Estimated by a model fitted to DFT

{"formula": "α-quartz germanium dioxide", "case": "interstitial Ga diffusion, 1- charge state", "xc": "surrogate DFT-HSE06", "migration barrier [eV]": 1.23}
{"formula": "zinc-blende cadmium telluride", "case": "interstitial Ge diffusion, 2+ charge state", "xc": "surrogate DFT-r2SCAN", "migration barrier [eV]": 0.72}
{"formula": "sinoite (disilicon dinitride oxide)", "case": "vacancy–vacancy complex (Vac_N–Vac_N)", "xc": "estimated DFT-HSE06", "E_bind (energy cost of separating the pair) for Fermi level at the conduction band minimum [eV]": -0.51}
{"formula": "c-boron nitride", "case": "Zr–Re complex (Zr_B–Re_B)", "xc": "ML-DFT-HSE06", "remark": "shallow levels aren't counted", "charge-state transition level (2-/-) referenced to the VBM [eV]": 5.63}
{"formula": "wurtzite aluminum nitride", "sg": "P6_3mc, no. 186", "case": "Ni–H complex (Ni_i–H_i)", "xc": "estimated DFT-HSE06", "E_bind (energy cost of separating the pair) for H_i• + Ni_i• -> (H_i–Ni_i)•• [eV]": -0.48}
{"formula": "zinc-blende gallium phosphide", "case": "interstitial Ru diffusion, 1+ charge state", "xc": "surrogate DFT-r2SCAN", "migration barrier [eV]": 0.8}
{"formula": "ZnO", "sg": "P63mc", "case": "Nb migration by the vacancy mechanism, wurtzite, on Zn's site, paired with a vacancy of Zn, charge -2", "xc": "ML-predicted DFT-r2SCAN", "migration barrier [eV]": 1.42}
{"formula": "monoclinic hafnium oxide", "case": "Te–Nb complex (Te_O–Nb_Hf)", "xc": "ML-predicted DFT-HSE06", "remark": "shallow levels aren't counted", "charge-state transition level (3+/5+) referenced to the VBM [eV]": 1.1}